Machine-learning estimates, not calculations

Formula	Space group	Case	Theory	Remark	Result
β-Si3N4	-	Ge on Si's site next to interstitial Be	ML-estimated HSE06	shallow levels aren't counted	transition level above valence band (+2/0) 2.65 eV
o-HfO2	Pca21	complex of Mo replacing a Hf atom and W on the Hf site	ML-predicted HSE06	shallow levels aren't counted	0/-1 level, VBM-referenced 4.47 eV
4H-SiC	P63mc	nearest-neighbour configuration of one Mn atom in an interstitial position and one Ge atom in place of a host Si atom	surrogate HSE06	shallow levels aren't counted	ε(+2/+1) above the valence band maximum 1.07 eV
rhombohedral LaAlO3	-	complex of Si at a site normally held by Al and a single S atom replacing O at nearest-neighbour separation	ML-predicted HSE06	shallow levels aren't counted	transition level above valence band (+7/+5) 0.43 eV
quartz-type GeO2	-	Be_Ge-Ti_Ge complex	ML-estimated HSE06	shallow levels aren't counted	ε(0/-1) − E_V 2.44 eV
α-GaN	-	first-neighbour pair formed by P at a site normally held by Ga and a single Li interstitial	surrogate HSE06	shallow levels aren't counted	ε(+3/+1) − E_V 2.27 eV
alpha-Al2O3	R-3c	one Sc atom in place of a host Al atom and Ni at a site normally held by Al on neighbouring sites	surrogate HSE06	shallow levels aren't counted	thermodynamic charge transition level (+2/+1) from the valence band 0.16 eV
wurtzite ZnO	P63mc	Cl on O's site next to interstitial Zn	estimated HSE06	shallow levels aren't counted	transition level above valence band (+3/+1) 2.31 eV